Ag2CdSnSe2Te2 (P2/m), (10-2) surface by an ML model of the study of adsorption in HSE06+D4 (starting from r²SCAN+rVV10's structures) -> O* adsorption energy ΔE_ads (hybrid DFT, HSE06+D4) 1.80 eV
(10-10)-oriented Th3MnSi5 surface (P-62m) by ML-r2SCAN -> ΔE_N* (r2SCAN) -1.73 eV
(0 0 1)-oriented Ca3SnBi4Se10 surface (Cmcm) by ML-RPBE -> energy of hydrogen adsorption with the revised Perdew–Burke–Ernzerhof (RPBE) functional 0.93 eV
(1 1 0)-oriented C14H15N5O6 surface (Pc) by an ML model of the study of adsorption in HSE06 (starting from r²SCAN+rVV10's structures) -> O adsorption energy (HSE06) 2.73 eV